Estimated by a model fitted to DFT

Within ML-predicted HSE06, a complex of Cl replacing a C atom and In on the C site in 3C-SiC (F-43m) (remark: shallow levels aren't counted) is found to have a transition level above valence band (+1/0) of 1.99 eV.